Estimated by a model fitted to DFT

With surrogate r²SCAN+rVV10, we obtain for the Sn (100)/YCo₅ (0001) interface a work of separation (WoS) of 2.92 J/m2.

With surrogate r²SCAN+rVV10, we obtain for Cmcm YSi(010) on Fm-3m TiN(100) a work of separation (WoS) of 1.45 J/m2.

Calculations on the Sr₃BiN (110)/CdCN₂ (01-12) interface with surrogate r²SCAN+rVV10 yield a work of separation (WoS) of 0.83 J/m2.

Calculations on P4/mmm CoPt(100) on Cc Cu2GeSe3(010) with surrogate r²SCAN+rVV10 (remark: this method failed a lab check: work of separation) yield a work of separation (WoS) of 2.23 J/m2.

With surrogate r²SCAN+rVV10, we obtain for Im-3m Nb(100) on Pm-3m Sr3SnO(100) a work of separation (WoS) of 1.9 J/m2.

With surrogate r²SCAN+rVV10, we obtain for the Al (111)/HoRh (111) interface a work of separation (WoS) of 3.6 J/m2.

Calculations on Sn (100)/B₂O₃ (01−11) with surrogate r²SCAN+rVV10 (remark: this method failed a lab check: a work of adhesion's change between two substrates) yield an interfacial cleavage energy of 0.25 J/m2.

With surrogate r²SCAN+rVV10, we obtain for the Be (0001)/LaSn₃ (100) interface a work of separation (WoS) of 1.88 J/m2.

With surrogate r²SCAN+rVV10, we obtain for the Cr₂AlC (0001)/SnS₂ (0001) interface (remark: this method failed a lab check: work of separation) a work of separation (WoS) of 3.41 J/m2.

With surrogate r²SCAN+rVV10, we obtain for the SnO₂ (100)/hexagonal GaN (10-10) interface a work of separation (WoS) of 0.9 J/m2.

Calculations on CoAl (110)/α-cristobalite-type SiO₂ (111) with surrogate r²SCAN+rVV10 (remark: this method failed a lab check: a work of adhesion's change between two substrates) yield an interfacial cleavage energy of 1 J/m2.

With surrogate r²SCAN+rVV10, we obtain for the Cu (100)/TmIn₃ (110) interface a work of separation (WoS) of 2.39 J/m2.

Calculations on P63/m Ti3Se4(11-20) on Pnma BiCuS2(001) with surrogate r²SCAN+rVV10 (remark: this method failed a lab check: work of separation) yield a work of separation (WoS) of 0.31 J/m2.

Calculations on Zr (0001)/MgWO₄ (−111) with surrogate r²SCAN+rVV10 (remark: this method failed a lab check: a work of adhesion's change between two substrates) yield an interfacial cleavage energy of 2.86 J/m2.

Calculations on the hexagonal NbN (10-12)/Ag (100) interface with surrogate r²SCAN+rVV10 yield a work of separation (WoS) of 2.76 J/m2.

Calculations on the NbTe₄ (100)/WP₂ (010) interface with surrogate r²SCAN+rVV10 yield a work of separation (WoS) of 0.4 J/m2.